Formula; Symmetry; Case; Theory; Remark; Result
Si0.1875Ge0.78125Sn0.03125/Ga0.375In0.625P (substrate: Ge(110)); -; -; ML-HSE06 with spin–orbit coupling; this method failed a lab check; VBO (Si0.1875Ge0.78125Sn0.03125 relative to In0.625Ga0.375P) 0.83 eV
orthorhombic TiNiPd2; Cmcm; -; ML-r2SCAN meta-GGA; -; enthalpy of formation -0.55 eV per atom
Mn2AgRu2O9; P6/mmm; -; ML-r2SCAN meta-GGA; -; modulus of elasticity in shear 64 GPa
HfAu4Fe; C2/m; (20-1) surface; ML-r2SCAN meta-GGA; -; vacuum work function 4.69 eV
trigonal TaRu2; P-3m1; -; ML-r2SCAN meta-GGA; -; enthalpy of formation -0.17 eV per atom
tetragonal LaYTe3S3; P4/m; -; ML-r²SCAN+rVV10; -; Drude plasma energy ħΩ_p 4.73 eV
CsCeGe6Se17; C2/c; -; ML-r²SCAN+rVV10; without LO-TO splitting; highest Γ-point phonon frequency 315 1/cm
Re2P/aluminum nitride (000-1); -; -; ML-r²SCAN with HSE06 band edges; this method failed a lab check; Schottky barrier Φ_n 2.32 eV